Surrogate-model predictions for possibly hypothetical materials (not calculations):

When GaPSe [C2/m, No. 12] is calculated with ML-r²SCAN+rVV10 and r²SCAN, the strongest infrared line wavenumber is 253 cm^-1.

We ran ML-r²SCAN+rVV10 and r²SCAN on AgIn5Te4S4 [P-42m] and found that its strongest infrared line wavenumber is 260 cm^-1.